Estimated by a model fitted to DFT

estimated r²SCAN+rVV10 gives NiCl2(0001)/Ba4Ta2O9(10-10) a work of separation per unit area of 0.25 J/m2.